ML estimates for materials that may not exist

formula & space group & method & result \\
\hline
La3MnO4 & P21 & ML-DFT (r2SCAN) & size of the spin polarisation at Fermi level 2.4 % \\
NaLi$_3$Ca$_4$I$_3$Cl$_9$ & Pca2$_1$ & ML-r2SCAN+rVV10 and r2SCAN & electron Frohlich coupling 3.9 \\
BeMnIn2O6 & P21/c & ML-hybrid DFT (HSE06) & density 6.55 g/cm³ \\
AuRh$_2$Se$_4$ & C2/m & ML-DFT (r2SCAN) & width of hyperbolic range 0.001 eV \\